This document contains no calculations or measurements, only machine-learned estimates of what each named method would give. Some random noise has been added.

Evaluating the relaxed work of separation for Pd(111) on Si2N2O(110) (sinoite structure) with 7.9 atoms/nm² of B trapped beneath the film (remark: not checked against measurements) with estimated r2SCAN gives 1.7 J/m².
Estimated total binding energy (fully separated minus clustered, neutral charge states throughout) for the CBe3V cluster in Si (Fd-3m) (estimated HSE06): about 4.7 eV.
Result for Ni(001) bonded to MgO(001) (rock salt structure) with 6.3e14 Zr atoms per square centimetre in between (remark: this method failed a lab check: a work of adhesion's change between two substrates), estimated r2SCAN+rVV10 level, relaxed work of separation (impurity left on the energetically preferred surface): 1.25 J/m2.
If estimated HSE06 is used for the nearest-neighbour pair of the Na_W substitutional defect and F occupying one S site in monolayer WS2, the resulting complex binding energy (sum of the two neutral formation energies minus that of the neutral pair) is 2.72 eV.
Within estimated r2SCAN, the interfacial segregation energy (energy at the preferred interface site, taking the semiconductor interior as zero) for HfSi on SiGe(110) with the Co_i defect at the interface (remark: an idealized interface) comes to -2.9 eV.
Estimated r2SCAN puts the interfacial dopant segregation energy for interstitial Pd at the Si(111) face beneath a layer of RhGa (remark: an idealized interface) at -1.4 eV.
Q: What is the estimated HSE06 defect-defect binding energy for one B atom in an interstitial position captured by a single Se vacancy in zinc-blende ZnSe (remark: all defects neutral)? A: 3.18 eV.
According to estimated r2SCAN, the best-site segregation energy for the Na interstitial where In meets Ge(110) (remark: an idealized interface) equals about -1.39 eV.
The predicted minimum segregation energy (interface minus semiconductor interior, at the most favourable site) for substitutional Si on the Ge site at the Ge(001) face beneath a layer of Hf (hcp) (remark: an idealized interface), using estimated r2SCAN, is 0.1 eV.
For the defect-pair binding energy (all species neutral, positive for attraction) of substitutional F on the Ge site and the Ba-on-Si substitution in adjacent positions in the SiGe, ordered as zinc blende (the real alloy is random) lattice, estimated HSE06 yields 3.54 eV.
The value we adopt for the estimated r2SCAN work of adhesion (energy per area to part the interface into relaxed surfaces, leaving the impurity where the energy is lower) of the interface between Rh(001) and MoN(10-11) (δ-MoN structure) containing O at a coverage of 3/4 ML (remark: not checked against measurements) is 1.4 J/m².
